interface of β-AlInxGa1−xO3 (x = 0.5) with β-(AlxGa1−x)2O3 (x = 0.375), coherently strained to (−201)-oriented β-AlGaO3 by an ML model of a dielectric-dependent hybrid + spin-orbit coupling (remark: this method failed a lab check) -> conduction band offset (second layer relative to the first layer) 0.43 eV